Machine-learning estimates, not calculations

estimated r2SCAN+rVV10 gives LuIr2 (100) deposited on SrN2O6 (100) (remark: this method failed a lab check: work of separation) a work of separation (WoS) of 2.24 J m-2.
estimated r2SCAN+rVV10 gives SrSnO3 (101) deposited on RbAu (100) a work of separation (WoS) of 1.23 J m-2.
estimated r2SCAN+rVV10 predicts that the Pt3Sn (111)/LiTaO3 (11−20) (lithium niobate type) interface (remark: this method failed a lab check: a work of adhesion's change between two substrates) has an interfacial cleavage energy of 1.1 J m-2.
estimated r2SCAN+rVV10 gives P63/mmc Ti2GaN(10-10) on P42/mnm RuO2(100) a work of separation (WoS) of 2.85 J m-2.
estimated r2SCAN+rVV10 gives LiBr (100) deposited on SnS2 (0001) a work of separation (WoS) of 0.17 J m-2.
estimated r2SCAN+rVV10 gives P-3m1 SiTe2(0001) on Im-3m Ta(110) a work of separation (WoS) of 2.94 J m-2.
estimated r2SCAN+rVV10 gives the Pb (001)/N-ended TaN (0001) (tungsten carbide structure) interface (remark: this method has passed no lab check, and failed one on pairs that react) an interfacial cleavage energy of 1.55 J m-2.
estimated r2SCAN+rVV10 predicts that P6/mmm YCu5(11-21) on I4/mmm WSi2(101) has a work of separation (WoS) of 3.25 J m-2.
estimated r2SCAN+rVV10 gives IrO2 (110) deposited on PaAs2 (001) a work of separation (WoS) of 2.93 J m-2.
estimated r2SCAN+rVV10 predicts that Ni(001) on ZnF2(100) (rutile structure) (remark: this method has passed no lab check, and failed one on pairs that react) has an interfacial cleavage energy of 1.05 J m-2.
estimated r2SCAN+rVV10 gives BiS2 (10-1) deposited on YCuS2 (100) a work of separation (WoS) of 1.03 J m-2.
estimated r2SCAN+rVV10 predicts that Cu3Au (100) deposited on Sn (100) has a work of separation (WoS) of 2.22 J m-2.
estimated r2SCAN+rVV10 gives Pm-3m TaIr3(100) on Pnma Sb2Se3(100) (remark: this method failed a lab check: work of separation) a work of separation (WoS) of 2.87 J m-2.
estimated r2SCAN+rVV10 predicts that the Be (0001)/Ni2B (112) (CuAl2 type) interface (remark: this method has passed no lab check, and failed one on pairs that react) has an interfacial cleavage energy of 3.92 J m-2.
estimated r2SCAN+rVV10 gives Ho (10-11) deposited on Cu15Si4 (110) a work of separation (WoS) of 3.3 J m-2.
estimated r2SCAN+rVV10 gives the Pt (111)/HfO2 (110) (polar orthorhombic hafnia structure) interface (remark: this method failed a lab check: a work of adhesion's change between two substrates) an interfacial cleavage energy of 1.7 J m-2.
estimated r2SCAN+rVV10 predicts that SrTiN2 (001) deposited on K2UO4 (001) has a work of separation (WoS) of 0.55 J m-2.
estimated r2SCAN+rVV10 gives TaMoN (001) deposited on TaN (10-11) [P-62m] a work of separation (WoS) of 2.44 J m-2.
estimated r2SCAN+rVV10 predicts that Ti6Ge5 (110) deposited on AuSn (10-11) has a work of separation (WoS) of 2.18 J m-2.
estimated r2SCAN+rVV10 predicts that Pm-3m LaZn(100) on Fm-3m Ir(110) has a work of separation (WoS) of 4.75 J m-2.
estimated r2SCAN+rVV10 gives P42/mnm TaO2(100) on Pmc21 ScAlN2(010) [wurtzite (10-10)] (remark: this method failed a lab check: work of separation) a work of separation (WoS) of 2.57 J m-2.
estimated r2SCAN+rVV10 gives ZrN (100) deposited on TmIn3 (110) a work of separation (WoS) of 1.54 J m-2.
estimated r2SCAN+rVV10 predicts that Ir (110) deposited on La2Hf2O7 (110) (remark: this method failed a lab check: work of separation) has a work of separation (WoS) of 1.51 J m-2.
estimated r2SCAN+rVV10 gives C2/m TaTe2(20-1) on P42/nmc HfO2(101) (remark: this method failed a lab check: work of separation) a work of separation (WoS) of 0.49 J m-2.
estimated r2SCAN+rVV10 gives AlB2-type YSi2 (10-11) deposited on Lu (10-11) a work of separation (WoS) of 2.63 J m-2.
estimated r2SCAN+rVV10 predicts that Ho2O2Se (0001) deposited on trigonal La2O3 (0001) has a work of separation (WoS) of 2.22 J m-2.
estimated r2SCAN+rVV10 gives MoC (11-20) deposited on PtTe2 (0001) a work of separation (WoS) of 1.45 J m-2.
estimated r2SCAN+rVV10 gives MnGa (001) deposited on PtSi (101) a work of separation (WoS) of 3.52 J m-2.
estimated r2SCAN+rVV10 gives Pm-3m LaPd3(111) on Pm-3m SmRh(111) a work of separation (WoS) of 2.66 J m-2.
estimated r2SCAN+rVV10 gives Bi2OS2 (001) deposited on Si3Ge (210) [diamond structure (310)] a work of separation (WoS) of 0.79 J m-2.
estimated r2SCAN+rVV10 gives ScS (100) deposited on AlN (11-20) (remark: this method failed a lab check: work of separation) a work of separation (WoS) of 2.36 J m-2.
estimated r2SCAN+rVV10 predicts that NiS (11-20) deposited on Ti3AlC (100) has a work of separation (WoS) of 3.14 J m-2.